Predictions of a model fitted to DFT for known or invented materials (not simulated directly)

VGe2 on Ge(110) was studied in ML-r2SCAN with HSE06 band edges (remark: this method failed a lab check), where its n-type barrier height equals 0.63 eV.
Within ML-DFT (r2SCAN), W₃RuP₄ (Pm) is found to have a bulk modulus K of 221 GPa.